Surrogate-model predictions

Task: estimate the estimated HSE06 result for the 1NN complex of interstitial Cu with Al at a site normally held by Hf in baddeleyite-type HfO2 (remark: shallow levels aren't counted).
Answer: transition level above valence band (+2/+1) 0.81 eV

Task: estimate the ML-estimated HSE06 result for As on N's site next to Te on N's site in wurtzite GaN (remark: shallow levels aren't counted).
Answer: transition level for +3/+2 relative to the VBM 0.53 eV

Q: What does surrogate HSE06 give for the nearest-neighbour configuration of the Re_Si substitutional defect and one Sn atom in place of a host Si atom in alpha-quartz SiO2 [P3221] (remark: shallow levels aren't counted)?
A: The (0/-1) level measured from the valence band maximum is 5.73 eV.

Task: estimate the estimated HSE06 hybrid DFT result for a phosphorus atom occupying a carbon lattice site complexed with a vanadium interstitial defect in 4H-SiC [P6₃mc, no. 186] (remark: shallow levels aren't counted).
Answer: E(2+/3+) - E_VBM 0.89 eV